| Crystal | Functional | Remark | Mean cation coordination number |
|---|---|---|---|
| amorphous W60Nb40 oxide | ML-r2SCAN+rVV10 | a learned potential made the glass | 5.24 |
| Ga–In–Al–O glass (28.4 at.% Ga, 6 at.% In, 5.6 at.% Al and 60 at.% O) | ML-r2SCAN+rVV10 | a learned potential made the glass | 4.75 |